# Properties predicted by machine learning (not calculations)

Calculations on monolayer MoSe2 on Ir(111) with ML-r²SCAN+rVV10 with HSE06 band edges (remark: this method failed a lab check) yield a Schottky barrier Φn of 0.90 eV.

With ML-r²SCAN+rVV10 with HSE06 band edges, we obtain for the indium(101)–1L bismuth oxyiodide interface (remark: this method failed a lab check) a Schottky barrier Φn of -0.44 eV.

Calculations on the ruthenium(0001)–1L lead iodide interface with ML-r²SCAN+rVV10 with HSE06 band edges (remark: this method failed a lab check) yield a Schottky barrier Φn of 0.02 eV.

With ML-r²SCAN+rVV10 with HSE06 band edges, we obtain for the CuZn(110)–1L palladium disulfide interface (remark: this method failed a lab check) a Schottky barrier Φn of 0.60 eV.

Calculations on monolayer MoSe2 on TaN(110) with ML-r²SCAN+rVV10 with HSE06 band edges (remark: this method failed a lab check) yield a Schottky barrier Φn of 0.57 eV.

With ML-r²SCAN+rVV10 with HSE06 band edges, we obtain for monolayer antimonene on Cu(110) (remark: this method failed a lab check) a Schottky barrier Φn of 0.67 eV.

With ML-r²SCAN+rVV10 with HSE06 band edges, we obtain for the copper(110)–1L tin selenide interface (remark: this method failed a lab check) a Schottky barrier Φn of 0.56 eV.

With ML-r²SCAN+rVV10 with HSE06 band edges, we obtain for monolayer MoSSe (S side down) on TaC(100) (remark: this method failed a lab check) a Schottky barrier Φn of 0.18 eV.

Calculations on monolayer WSe2 on Ag(111) with ML-r²SCAN+rVV10 with HSE06 band edges (remark: this method failed a lab check) yield a Schottky barrier Φn of 0.53 eV.

Calculations on the Pt₃Sn(111)–1L bismuth telluride interface with ML-r²SCAN+rVV10 with HSE06 band edges (remark: this method failed a lab check) yield a Schottky barrier Φn of -0.49 eV.

With ML-r²SCAN+rVV10 with HSE06 band edges, we obtain for the niobium(100)–1L bismuth telluride interface (remark: this method failed a lab check) a Schottky barrier Φn of -0.55 eV.

With ML-r²SCAN+rVV10 with HSE06 band edges, we obtain for monolayer arsenene on Pd(100) (remark: this method failed a lab check) a Schottky barrier Φn of 0.98 eV.